{"formula": "tetragonal MgNiF₄", "sg": "I4/mcm", "xc": "ML-DFT (r2SCAN)", "elastic constant C13 [GPa]": 85}
{"formula": "LiSc4Ge4", "sg": "Pnma", "xc": "ML-DFT (r2SCAN)", "elastic constant C13 [GPa]": 43}
{"formula": "monoclinic La₂NiCa", "sg": "P2₁/m", "xc": "ML-DFT (r2SCAN)", "elastic constant C13 [GPa]": 17}
{"formula": "Zr4TiNbTe6", "sg": "P4/mmm", "xc": "ML-DFT (r2SCAN)", "elastic constant C13 [GPa]": 46}